Estimates for ideal, clean interfaces

{"compound": "tetragonal tetrapalladium sulfide (100) grown on cubic LaZn(110)", "method": "ML-estimated r2SCAN+rVV10", "work of separation [J/m²]": 3.53}
{"compound": "orthorhombic FeAl₆(100) grown on tetragonal TaMoN(001)", "method": "ML-estimated r2SCAN+rVV10", "work of separation [J/m²]": 1.67}
{"compound": "cubic TiW(100) [bcc (100)] grown on tetragonal hafnium oxide (001)", "method": "ML-estimated r2SCAN+rVV10", "remark": "this method failed a lab check: work of separation", "work of separation [J/m²]": 2.35}
{"compound": "cubic TaIr₃(111) grown on bcc sodium(110)", "method": "ML-estimated r2SCAN+rVV10", "work of separation [J/m²]": 1.71}
{"compound": "monoclinic Nb₂Se(001) grown on C15 MgCu₂(100)", "method": "ML-estimated r2SCAN+rVV10", "work of separation [J/m²]": 1.47}
{"compound": "calcium(001) in contact with Ti-terminated titanium tin carbide (0001) (211 MAX structure)", "method": "ML-estimated r2SCAN+rVV10", "remark": "this method has passed no lab check, and failed one on pairs that react", "work of separation [J/m²]": 1.98}
{"compound": "Fm-3m La(100) on P4/nmm WO3(001)", "method": "ML-estimated r2SCAN+rVV10", "remark": "this method failed a lab check: work of separation", "work of separation [J/m²]": 4.19}
{"compound": "body-centered tetragonal indium(110) grown on rhombohedral Ga₃PO₇(11-20)", "method": "ML-estimated r2SCAN+rVV10", "remark": "this method failed a lab check: work of separation", "work of separation [J/m²]": 1.56}